# Surrogate-model predictions for possibly hypothetical materials (not simulated directly)

## LaNb6Zn2As9 [R-3m]
ML-r²SCAN results
bulk modulus K: 126 GPa

## Ba2Ge [Pnma]
ML-r²SCAN results
bulk modulus K: 23.2 GPa

## Ni4HgO5 [R-3m]
ML-r²SCAN+U results
bulk modulus K: 178 GPa

## C4H12BN [P-1]
ML-r²SCAN results
bulk modulus K: 8.8 GPa

## AlKTe2 [I4/mcm]
ML-r²SCAN results
bulk modulus K: 21.1 GPa

## Ta4Pt3 [P6/mmm]
ML-r²SCAN results
bulk modulus K: 256 GPa

## BaTiZnPd3Au4 [R-3]
ML-r²SCAN results
bulk modulus K: 99 GPa

## AgNiCu2 [Pmmn]
ML-r²SCAN results
bulk modulus K: 153 GPa